Cs3Tl2Br6F3(10-10) surface (P-3m1, No. 164) / ML-r2SCAN meta-GGA / γ_surf 0.10 J m⁻²
Ag2HfWO6(20-25) surface (R-3, No. 148) / ML-r2SCAN meta-GGA / γ_surf 0.99 J m⁻²
Ti2Rh5Al (Pbam, No. 55) / ML-r2SCAN meta-GGA / G-modulus 108 GPa
monolayer GeSe on Pt(100) / ML-r2SCAN+rVV10 / Wad (unrelaxed) 3.01 J m⁻²
TiSiTe (P4/nmm, No. 129), Si_Te + Te_Si antisite pair, charge: 0 / ML-r2SCAN+rVV10 / total energy change on exchanging the positions of two nearby atoms 2.66 eV
Ba2Ta2O7(010) surface (Cmcm, No. 63) / ML-r2SCAN+rVV10 / γ_surf 0.48 J m⁻²
CdSb4Te4 (P-3m1), (11-20) surface / ML-r2SCAN meta-GGA / workfunction 4.49 eV
Sb2O3 (antimony sesquioxide) (Pnma, No. 62), (001) slab / an ML model of the study of adsorption in HSE06+D4 (starting from r2SCAN's structures) / ΔE_H* (HSE06+D4) 1.10 eV
iridium containing dissolved zinc at 500 kelvin / ML-r2SCAN meta-GGA / free energy of solute segregation to grain boundaries -0.32 eV
Pt7Cu on Si(001) / ML-r2SCAN meta-GGA / interfacial energy γ -3.19 J m⁻²
molybdenum containing dissolved aluminum at 550 kelvin / ML-r2SCAN meta-GGA / free energy of solute segregation to grain boundaries -0.24 eV
NaOsCl6 (C2/c, No. 15) / ML-r2SCAN+U+rVV10 / mh 5.1 m₀
CuHfO3 (P1) / ML-r2SCAN+U / G-modulus 71 GPa
LaY2ScSi8Ir4 (Cmmm) / ML-r2SCAN meta-GGA / predicted band gap Eg 0.00 eV
Zr6Se2S (Pnnm), (112) surface / ML-r2SCAN meta-GGA / workfunction 3.43 eV
hcp Os(0001) on rhombohedral CaPdF6(01-12) / ML-r2SCAN+rVV10 with HSE06 band edges (remark: this method failed a lab check) / n-type barrier height 0.87 eV
Sr7Pb4Au8 (Pnma, No. 62) / ML-r2SCAN meta-GGA / resistivity ρ at 300 K 99 micro-ohm cm
Pb3(SO4)2 (R-3m) / ML-r2SCAN+rVV10 / me* 0.73 m₀
cubic SrTl(110) on monoclinic ScNbO4(110) / ML-r2SCAN+rVV10 with HSE06 band edges (remark: this method failed a lab check) / n-type barrier height 0.60 eV
eulytite-type Bi4Ge3O12(110)/cubic Si(100) junction, fit 3 / ML-r2SCAN+rVV10 (remark: this method failed a lab check) / interfacial work of separation 1.88 J m⁻²
CoNiMoPt (Cm, No. 8) / ML-r2SCAN meta-GGA / bulk modulus 247 GPa
TaV2Fe (P4/mmm) / ML-r2SCAN meta-GGA / free-carrier plasma frequency 4.80 eV
Bi3TaO8 (Pc, No. 7) / ML-G0W0 with spin-orbit coupling / predicted band gap Eg 2.48 eV
NbCd on amorphous HfO2 / ML-r2SCAN meta-GGA (remark: a learned potential made the glass; this method failed a lab check) / effective work function (EWF) 3.73 eV
Ag2RaNb2O7 (I4/mmm, No. 139) / ML-r2SCAN meta-GGA / me* 0.47 m₀
Cs2Ta3ReO12 (P4332) / ML-r2SCAN meta-GGA / predicted band gap Eg 2.75 eV
Sr3Rh2(301) surface (P4/mbm, No. 127) / ML-r2SCAN meta-GGA / r²SCAN adsorption energy of Cl -3.05 eV
TaNi2Ga in contact with AlGaN2(10-10) / ML-r2SCAN meta-GGA / interfacial energy γ 1.53 J m⁻²
SmY4PaO10 (Fd-3m, No. 227) / ML-r2SCAN meta-GGA / G-modulus 72 GPa
Y3CuGeS7 (P63, No. 173), Al substituting for Ge, in the growth that favours it most / ML-r2SCAN with HSE06 band edges (remark: further charges may be stable) / defect formation energy at mid-gap -0.13 eV
K6Ag2Sn3I18Cl2 (C2/c, No. 15) / ML-r2SCAN+rVV10 / mh 1.39 m₀
OsCu4 (I41/acd, No. 142) / ML-HSE06 hybrid DFT / ΔHf 0.15 eV atom⁻¹